compound  space group  functional  spin polarisation of current [%]
Ru2ZrHf  Fm-3m  ML-r²SCAN  1